Properties predicted by machine learning for known or invented materials (not simulated directly)

According to ML-r2SCAN+U, a V_Mn^{0} center in Li7Mn6Ni5O24 (P-1) (μ_Mn at the Mn-rich limit) has an energy of formation of 7.76 eV. According to ML-r²SCAN, a V_Fe^{0} center in Fe4Mg3PtY4 (Cm) (μ_Fe at the Fe-rich limit) has an energy of formation of 0.88 eV.